Estimated by a model fitted to DFT

Q: What does ML-estimated r2SCAN give for Te_N–V_N pair with charge +2 in GaN (P63mc) (wurtzite)?
A: The migration barrier is 4.27 eV.

Task: estimate the estimated r2SCAN result for the 0 state of diffusing Ge interstitials in TiO2 (rutile).
Answer: long-range migration barrier 0.85 eV

Task: estimate the ML-predicted r2SCAN result for interstitial Ru in the +1 charge state in SiC (3C).
Answer: diffusion barrier 2.17 eV

Q: What does ML-estimated r2SCAN give for the O interstitial in the 0 charge state in GaAs (F-43m) (zinc-blende)?
A: The migration barrier is 1.94 eV.

Q: What does estimated r2SCAN give for Cl(i)^-1 in bixbyite Y2O3?
A: The hopping barrier for long-range diffusion is 1.69 eV.

Task: estimate the estimated r2SCAN result for Zn-site Ge with an adjacent Zn vacancy in the -2 charge state in ZnS (F-43m) (zinc-blende).
Answer: kinetic barrier to long-range diffusion 1.62 eV

Q: What does surrogate r2SCAN give for interstitial Ti atoms [0] in AlN (P63mc) (wurtzite)?
A: The migration barrier is 1.87 eV.

Task: estimate the ML-r2SCAN result for interstitial Mn carrying total charge 0 in GeO2 (P3121) (α-quartz).
Answer: long-range migration barrier 0.43 eV

Q: What does estimated HSE06 give for W migration by the interstitial mechanism in Ga2O3 (C2/m) (β-phase, charge +3)?
A: The migration barrier is 1.5 eV.

Task: estimate the estimated HSE06 result for In_Zr + V_Zr complex, q = -5 in ZrO2 (P42/nmc) (tetragonal).
Answer: long-range migration barrier 2.73 eV

Task: estimate the estimated r2SCAN result for interstitial Sb in charge state +3 in WSe2 (bulk 2H).
Answer: energy barrier for diffusion (excluding formation) 1.55 eV

Q: What does ML-predicted r2SCAN give for W(Si) diffusing via V(Si) in TiSi2 (Fddd) (C54)?
A: The long-range migration barrier is 1.73 eV.

Q: What does estimated HSE06 give for migration of interstitial Au in AlAs (F-43m) (zinc-blende, charge +1)?
A: The diffusion barrier is 0.48 eV.

Q: What does ML-r2SCAN give for Zr migration by the interstitial mechanism in SiO2 (P3221) (α-quartz, charge +4)?
A: The long-range migration barrier is 1.05 eV.

Task: estimate the ML-estimated r2SCAN result for substitutional Hf on the C sublattice diffusing with a C vacancy in charge state 0 in diamond.
Answer: long-range migration barrier 9.6 eV

Task: estimate the ML-estimated r2SCAN result for interstitial W [+4] in In2O3 (Ia-3) (bixbyite).
Answer: activation energy for migration 1.69 eV

Task: estimate the ML-HSE06 result for the 0 state of mobile interstitial Co in SiGe (ordered zinc-blende).
Answer: hopping barrier for long-range diffusion 0.41 eV

Task: estimate the ML-estimated HSE06 result for Ni on La moving with a neighbouring V_La [-4] in La2O3 (P-3m1) (hexagonal).
Answer: energy barrier for diffusion (excluding formation) 1.52 eV

Task: estimate the ML-predicted HSE06 result for interstitial iron diffusion in Sc2O3 (Ia-3) (bixbyite, charge +3).
Answer: migration barrier 1.55 eV

Q: What does estimated r2SCAN give for mobile interstitial In in the +1 charge state in Cu2O (Pn-3m) (cuprite)?
A: The activation energy for migration is 0.44 eV.

Task: estimate the ML-estimated r2SCAN result for Ga in interstitial configuration, q = +1 in WS2 (bulk 2H).
Answer: activation energy for migration 1.26 eV

Task: estimate the estimated r2SCAN result for Mn_Y + V_Y complex with charge -3 in YOF (R-3m) (rhombohedral).
Answer: diffusion barrier 2.88 eV

Task: estimate the ML-estimated r2SCAN result for interstitially diffusing Si, q = 0 in GaSb (zinc-blende).
Answer: migration enthalpy 0.57 eV

Task: estimate the ML-predicted r2SCAN result for the 0 state of interstitially diffusing Si in ZnTe (F-43m) (zinc-blende).
Answer: energy barrier for diffusion (excluding formation) 0.51 eV